Estimated by a model fitted to DFT

* GaAs(110)/AlN(11-20): ML-estimated r2SCAN+rVV10 interfacial work of separation 0.98 J/m²
* TaB(001)/TiSi2(010) [Cmcm]: ML-estimated r2SCAN+rVV10 interfacial work of separation 4.12 J/m²
* monoclinic BiVO4(110)/CuPN2(110): ML-estimated r2SCAN+rVV10 interfacial work of separation 0.76 J/m²
* PtSi(011)/InN(10-10): ML-estimated r2SCAN+rVV10 (remark: this method failed a lab check: work of separation) interfacial work of separation 2.96 J/m²
* MnSb(10-10)/Ta3Al2C(110): ML-estimated r2SCAN+rVV10 interfacial work of separation 2.51 J/m²
* P4/nmm SnO(001) on I-4 ZnAl2Se4(100): ML-estimated r2SCAN+rVV10 interfacial work of separation 0.24 J/m²
* Cu2MgSiS4(010)/CuSbS2(001): ML-estimated r2SCAN+rVV10 interfacial work of separation 0.77 J/m²
* BaZnF4(010)/HgCdO2(11-1): ML-estimated r2SCAN+rVV10 interfacial work of separation 0.55 J/m²